Machine-learning estimates, not calculations

[surrogate hybrid DFT (HSE06)] bixbyite indium(III) oxide, iron interstitial next to calcium substituting for indium: binding energy of the complex for Ca_{In}^{1-} + Fe_{i}^{2+} → (Ca_{In}–Fe_{i})^{1+} (positive means attraction) = 1.24 eV
[estimated hybrid DFT (HSE06)] zircon (ZrSiO4), potassium interstitial next to the zirconium vacancy: binding energy of the complex for V_{Zr}^{1+} + K_{i}^{1+} → (V_{Zr}–K_{i})^{2+} (positive means attraction) = 1.56 eV
[surrogate hybrid DFT (HSE06)] monoclinic hafnia, tungsten substituting for hafnium next to lithium substituting for hafnium: binding energy of the complex for Li_{Hf}^{3-} + W_{Hf}^{1-} → (Li_{Hf}–W_{Hf})^{4-} (positive means attraction) = -0.54 eV
[surrogate hybrid DFT (HSE06)] cubic carbon (Fd-3m), copper interstitial next to substitutional phosphorus: binding energy of the complex for EF at midgap (positive means attraction) = -0.61 eV
[estimated hybrid DFT (HSE06)] diamond cubic silicon, substitutional gold next to substitutional aluminum: binding energy of the complex for EF at the VBM (positive means attraction) = 1.27 eV
[ML-hybrid DFT (HSE06)] rutile stannic oxide (P42/mnm), nitrogen substituting for oxygen next to beryllium substituting for tin: binding energy of the complex for Be_{Sn}^{0} + N_{O}^{2+} → (Be_{Sn}–N_{O})^{2+} (positive means attraction) = 4.01 eV
[surrogate hybrid DFT (HSE06)] beta-silicon nitride, beryllium interstitial next to lithium substituting for silicon: binding energy of the complex for Li_{Si}^{3-} + Be_{i}^{2+} → (Li_{Si}–Be_{i})^{1-} (positive means attraction) = 4.83 eV
[ML-predicted hybrid DFT (HSE06)] 3C-silicon carbide, phosphorus substituting for carbon next to chlorine substituting for carbon: binding energy of the complex for Cl_{C}^{1+} + P_{C}^{1+} + e⁻ → (Cl_{C}–P_{C})^{1+} (positive means attraction) = -0.25 eV
[surrogate hybrid DFT (HSE06)] w-aluminum nitride, potassium interstitial next to yttrium substituting for aluminum: binding energy of the complex for Y_{Al}^{0} + K_{i}^{1+} → (Y_{Al}–K_{i})^{1+} (positive means attraction) = 0.17 eV
[ML-predicted hybrid DFT (HSE06)] CuAu-type InGaAs2, nickel substituting for indium next to silver substituting for indium, an ordered alloy: binding energy of the complex for Ag_{In}^{1-} + Ni_{In}^{1-} → (Ag_{In}–Ni_{In})^{2-} (positive means attraction) = -0.11 eV
[estimated hybrid DFT (HSE06)] α-germanium, substitutional titanium next to substitutional fluorine: binding energy of the complex for F_{Ge}^{1+} + Ti_{Ge}^{0} → (F_{Ge}–Ti_{Ge})^{1+} (positive means attraction) = 1.07 eV
[ML-hybrid DFT (HSE06)] antiferrodistortive STO, cadmium substituting for titanium next to beryllium substituting for titanium: binding energy of the complex for EF at the CBM (positive means attraction) = -0.13 eV
[estimated hybrid DFT (HSE06)] wurtzite zinc(II) oxide, calcium substituting for zinc next to arsenic substituting for zinc: binding energy of the complex for neutral defects (positive means attraction) = 0.21 eV
[surrogate hybrid DFT (HSE06)] cubic gallium(III) arsenide, fluorine interstitial next to barium substituting for gallium: binding energy of the complex for EF at the VBM (positive means attraction) = 0.61 eV
[ML-estimated hybrid DFT (HSE06)] zinc-blende aluminum arsenide (F-43m), titanium substituting for aluminum next to indium substituting for aluminum: binding energy of the complex for In_{Al}^{0} + Ti_{Al}^{1+} → (In_{Al}–Ti_{Al})^{1+} (positive means attraction) = 0.05 eV
[estimated hybrid DFT (HSE06)] anatase (titania), beryllium interstitial next to molybdenum substituting for titanium: binding energy of the complex for Mo_{Ti}^{2+} + Be_{i}^{2+} → (Mo_{Ti}–Be_{i})^{4+} (positive means attraction) = -0.35 eV
[ML-hybrid DFT (HSE06)] zinc-blende GaP (F-43m), vacancy of P next to interstitial C: binding energy of the complex for V_{P}^{0} + C_{i}^{0} → (V_{P}–C_{i})^{0} (positive means attraction) = 2.72 eV
[ML-estimated hybrid DFT (HSE06)] sinoite (disilicon dinitride oxide), silicon vacancy next to hafnium substituting for silicon: binding energy of the complex for Hf_{Si}^{0} + V_{Si}^{1-} → (Hf_{Si}–V_{Si})^{1-} (positive means attraction) = 2.1 eV
[ML-estimated hybrid DFT (HSE06)] zinc-blende ZnSe (F-43m), copper interstitial next to lithium substituting for zinc: binding energy of the complex for Li_{Zn}^{1-} + Cu_{i}^{1+} → (Li_{Zn}–Cu_{i})^{0} (positive means attraction) = 0.71 eV
[ML-predicted hybrid DFT (HSE06)] gallium antimonide-I, antimony self-interstitial next to carbon substituting for antimony: binding energy of the complex for C_{Sb}^{1-} + Sb_{i}^{0} → (C_{Sb}–Sb_{i})^{1-} (positive means attraction) = 0.62 eV
[ML-predicted hybrid DFT (HSE06)] rhombohedral LAO, lanthanum antisite on the aluminum site next to arsenic substituting for aluminum: binding energy of the complex for As_{Al}^{2-} + La_{Al}^{0} → (As_{Al}–La_{Al})^{2-} (positive means attraction) = 0.34 eV
[estimated hybrid DFT (HSE06)] h-BN (P63/mmc), Ag on B's site next to a vacancy of N: binding energy of the complex for EF at the CBM (positive means attraction) = 3.17 eV
[ML-estimated hybrid DFT (HSE06)] alpha-stannous oxide (P4/nmm), rhenium substituting for tin next to sodium substituting for tin: binding energy of the complex for Na_{Sn}^{1-} + Re_{Sn}^{3+} → (Na_{Sn}–Re_{Sn})^{2+} (positive means attraction) = 0.8 eV
[estimated hybrid DFT (HSE06)] α-quartz SiO2 (P3221), interstitial O next to interstitial vanadium (V, which isn't a vacancy): binding energy of the complex for neutral defects (positive means attraction) = 4.84 eV
[surrogate hybrid DFT (HSE06)] zinc-blende SiGe, boron substituting for silicon next to silver substituting for silicon, an ordered alloy: binding energy of the complex for EF at midgap (positive means attraction) = 0.09 eV
[estimated hybrid DFT (HSE06)] theta-aluminum oxide, hydrogen interstitial next to phosphorus substituting for oxygen: binding energy of the complex for neutral defects (positive means attraction) = 4.27 eV
[ML-estimated hybrid DFT (HSE06)] 2H-molybdenum disulphide (P63/mmc), vanadium interstitial next to chlorine substituting for sulfur: binding energy of the complex for Cl_{S}^{0} + vanadium_{i}^{1+} → (Cl_{S}–vanadium_{i})^{1+} (positive means attraction) = 0.34 eV
[estimated hybrid DFT (HSE06)] monoclinic zirconium dioxide (P21/c), iodine substituting for oxygen next to silver substituting for zirconium: binding energy of the complex for Ag_{Zr}^{1-} + I_{O}^{1+} → (Ag_{Zr}–I_{O})^{0} (positive means attraction) = 2.07 eV
[estimated hybrid DFT (HSE06)] monoclinic HZO (Pc), titanium substituting for zirconium next to cadmium substituting for zirconium, an ordered alloy: binding energy of the complex for EF at midgap (positive means attraction) = 0.26 eV
[ML-predicted hybrid DFT (HSE06)] cubic yttria, strontium substituting for yttrium next to molybdenum substituting for yttrium: binding energy of the complex for Mo_{Y}^{2+} + Sr_{Y}^{1-} → (Mo_{Y}–Sr_{Y})^{1+} (positive means attraction) = 0.72 eV
[ML-estimated hybrid DFT (HSE06)] rock-salt magnesia, antimony substituting for magnesium next to gallium substituting for magnesium: binding energy of the complex for Ga_{Mg}^{1+} + Sb_{Mg}^{1-} → (Ga_{Mg}–Sb_{Mg})^{0} (positive means attraction) = 0.74 eV
[ML-predicted hybrid DFT (HSE06)] zinc-blende InP (F-43m), Sb on In's site next to Se on P's site: binding energy of the complex for Sb_{In}^{1+} + Se_{P}^{1+} → (Sb_{In}–Se_{P})^{2+} (positive means attraction) = -0.37 eV